Surrogate-model predictions for known or invented materials (not calculations)

ML-r²SCAN with HSE06 band edges run on La₄Th₃O₁₂ (#1), antisite lanthanum on the thorium sublattice (La_Th), under the most favorable growth conditions for the defect (remark: further charges may be stable) finished: defect formation enthalpy with the Fermi energy at midgap = -0.64 eV
ML-r²SCAN+rVV10 run on (SiO₂)₀.₆₀₅(CaO)₀.₁₉₅(B₂O₃)₀.₀₈₁(MgO)₀.₁₁₉ glass (remark: a learned potential made the glass) finished: formation energy E_f = -2.99 eV/atom
ML-r²SCAN+rVV10 with HSE06 band edges run on cubic C (110)/V₂O₅ (001) stack finished: valence band offset of the film with respect to the substrate = 1.02 eV
ML-HSE06+SOC run on AlP/Al₀.₂₅Ga₀.₇₅As₀.₃₇₅P₀.₆₂₅ interface, coherently strained to (110)-oriented GaAs (remark: this method failed a lab check) finished: valence band offset of the first layer with respect to the second layer = -0.60 eV
ML-DFT-r2SCAN run on Ba₂Hf₃ScCu₂S₉ (#12) finished: formation enthalpy = -1.79 eV/atom
ML-r²SCAN+rVV10 with HSE06 band edges run on Fe₃Si (110) contact on TiSe₂ (0001) (remark: this method failed a lab check) finished: n-SBH = 0.22 eV
ML-r²SCAN+rVV10 run on amorphous Nb53Bi29Ni18 oxide (remark: a learned potential made the glass) finished: formation energy E_f = -2.36 eV/atom
ML-DFT-r2SCAN run on Tm₃Lu₆IBr₂O₁₂ (#8) (remark: without LO-TO splitting) finished: top zone-centre optical mode = 626 1/cm
ML-DFT-r2SCAN run on Ni4Ga3Al (R3), neutral Ni vacancy, Ni-rich finished: ΔEf = 0.90 eV
ML-r²SCAN+rVV10 run on P63/mmc Co(0001) on P-3m1 Co2AlSi2(0001) (remark: this method failed a lab check) finished: work of separation W_sep = 3.78 J m⁻²
ML-DFT-r2SCAN run on Ti2VGa (Cmcm), (100) surface finished: electron work function = 4.08 eV
ML-DFT-HSE06 run on K₂CdZr₃S₈ (#5), (11-1) slab, from the bulk band edges finished: IP = 5.89 eV
ML-DFT-r2SCAN run on MgAgAs (Pnma) finished: hole effective mass = 0.281 m₀
ML-DFT-r2SCAN run on K2Cu(SO4)F2 (Pnma) (remark: without LO-TO splitting) finished: top zone-centre optical mode = 1211 1/cm
ML-DFT-r2SCAN run on La₂Pd₃Zr (#194) finished: plasma frequency = 3.04 eV
ML-DFT-r2SCAN run on Zr₆AgNi₂ (#69), (010) slab finished: electron work function = 3.76 eV
an ML model of a dielectric-dependent hybrid+SOC run on K₀.₅Ag₀.₅NbO₃/Sr₀.₅Pb₀.₅Sn₀.₅Ti₀.₅O₃ interface, coherently strained to (001)-oriented KTaO₃ (remark: this method failed a lab check) finished: conduction band offset of the second layer with respect to the first layer = 1.56 eV
ML-r²SCAN+rVV10 with HSE06 band edges run on TiN(001) on BaO-ended BaSnO3(001) (cubic perovskite structure) finished: n-SBH = -0.74 eV
ML-r²SCAN+rVV10 run on cubic NbN (100) deposited on PdCu₃ (111) (remark: this method failed a lab check) finished: work of separation W_sep = 2.24 J m⁻²
ML-DFT-r2SCAN run on HoGa₃ (#221) finished: intrinsic resistivity at 300 K = 14.3 μΩ-cm
ML-DFT-HSE06 run on Mg₃CdTe₄ (#215), magnesium-site nickel (Ni_Mg) (remark: further charges may be stable) finished: acceptor level (0/-) above Ev = 1.72 eV
ML-DFT-r2SCAN run on (ZnO)₀.₅₅₅(Ga₂O₃)₀.₁₇₄(In₂O₃)₀.₁₁₆(GeO₂)₀.₁₅₅ glass (remark: a learned potential made the glass) finished: static relative permittivity εr = 12.6
ML-r²SCAN+rVV10 run on amorphous Sb19Ge8Se73 (remark: a learned potential made the glass) finished: mass per unit volume = 4.73 g/cm³
ML-r²SCAN+U+rVV10 and HSE06 run on LiBi₂O₉ (#36) finished: total (electronic + ionic) dielectric constant = 11.3
ML-HSE06+SOC run on AlGaAs (Al content 31.25%)/Al₀.₃₁₂₅Ga₀.₆₈₇₅As₀.₇₅Sb₀.₂₅ interface, coherently strained to (001)-oriented Si (remark: this method failed a lab check) finished: valence band offset of the first layer with respect to the second layer = -0.42 eV
ML-HSE06+SOC run on In₀.₉₃₇₅Al₀.₀₆₂₅As₀.₈₇₅Sb₀.₁₂₅/In₀.₄₃₇₅Al₀.₁₈₇₅Ga₀.₃₇₅As₀.₄₃₇₅Sb₀.₅₆₂₅ interface, coherently strained to (110)-oriented Hg₀.₀₆₂₅Cd₀.₉₃₇₅Se (remark: this method failed a lab check) finished: valence band offset of the first layer with respect to the second layer = -0.23 eV
ML-DFT-r2SCAN run on iridium (Ir) (#225), dilute Y solute finished: solution energy relative to the elemental solute = -0.72 eV
ML-RPBE run on Sc₂Cu (#139), (001) slab finished: *CO adsorption energy ΔE from RPBE = -3.25 eV
ML-DFT-HSE06 run on HgBe₃O₄ (#145) finished: high-frequency dielectric constant = 3.88
ML-r²SCAN with HSE06's shift run on amorphous Y72Hf23Si5 oxynitride with 44% N (remark: a learned potential made the glass; this method failed a lab check) finished: estimated E_Tauc = 3.31 eV
ML-HSE06+SOC run on Si₀.₁₈₇₅Ge₀.₇₅Sn₀.₀₆₂₅/GaAsP (P content 50%) interface, coherently strained to (001)-oriented GaAs (remark: this method failed a lab check) finished: valence band offset of the first layer with respect to the second layer = 0.67 eV
ML-DFT-r2SCAN run on Ta₂Nb₃V₁₁W₆ (#164) finished: shear modulus of elasticity = 61 GPa